Compound & Symmetry & System & Functional & Remark & Result \\
\hline
ordered Ga₀.₈₇₅In₀.₁₂₅As & F4̄3m, No. 216 & interstitial hydrogen atom, in the growth regime where the defect forms most readily & ML-r²SCAN with HSE06 band edges & further charges may be stable & formation energy with Fermi level at valence band top (charge -1) 3.02 eV \\
ordered Ge₀.₁₂₅Si₀.₈₇₅ & P4̄3m, No. 215 & zinc atom occupying a germanium lattice site & ML-r²SCAN with HSE06 band edges & further charges may be stable & transition level below conduction band (0/-1) 0.78 eV \\
Fe2ZnAs & Cmcm & - & ML-r²SCAN & - & hydrostatic bulk modulus 98 GPa \\
Au₂V₃TeS₆ & Amm2, No. 38 & - & ML-r²SCAN & - & wavelength (dip in reflectance) 478 nm \\
MnRhAuCu & Pmmm & - & ML-r²SCAN & - & estimated band gap with spin-orbit coupling 0.00 eV \\
Hf₂Pt₃Ir₂ & C2/m, No. 12 & - & ML-r²SCAN & - & permittivity at 633 nm (ε1) 4.5 \\
Sr₅Mg₁₉Si₁₂ & P6̄2m, No. 189 & - & ML-r²SCAN & - & lowest plasma frequency 0.38 eV \\
Sr₄(LuO₃)₂(TeO₄) & P2₁/c, No. 14 & - & ML-r²SCAN & - & electron density of states mass 0.61 m_e \\
YGaF₆ & Fm3̄m, No. 225 & - & ML-r²SCAN & - & zero point energy 49.7 meV/atom \\
YAuZn & P6̄m2, No. 187 & - & ML-r²SCAN & - & formation energy with spin-orbit coupling -0.74 eV/atom \\
monoclinic As₂Te₃ (201)/tetragonal Ba₂CaWO₆ (112) stack & - & - & ML-r²SCAN+rVV10 with HSE06 band edges & - & conduction offset (film less substrate) -0.78 eV \\
RbTl₂Br₂Cl & P4/mmm, No. 123 & - & ML-r²SCAN+rVV10 & - & elastic constant (C12) 12 GPa \\